Estimates, from a fitted model

For each compound: ML-estimated formation enthalpy [eV per atom]; ML-estimated incompressibility [GPa]; ML-estimated atomic volume [Å³]; ML-estimated Debye temperature [K]
Ni5Si = -0.32, 206, 10.9, 453
ReP3O9 = -2.14, 27.3, 13.8, 353
Na2Sb = -0.48, 21.2, 29, 217
Ge1.01S0.7Te0.3 = -0.29, 37.5, 23, 229
CoZrLaH3O6 = -2.33, 89, 10.8, 414
Si2As2O = -0.84, 37.5, 20, 304
TePd3O8 = -0.64, 167, 11.4, 397
MoCoLi2O6 = -1.89, 74, 11.1, 436
TiI4O12 = -0.78, 39.0, 14.6, 279
OClF3 = -0.65, 8.1, 15.3, 170
CuGa2Pt = -0.45, 143, 14.5, 289
GeH14C4N8O2F6 (P-1, no. 2) = -0.75, 14.8, 9.3, 297
MgHoOF3 = -4.04, 118, 11.9, 457
lutetium monoxide (LuO) = -3.09, 168, 13.1, 349
Ta2MgF12 = -3.43, 27.3, 13.7, 272
WSiS4 = -0.73, 37.6, 20, 265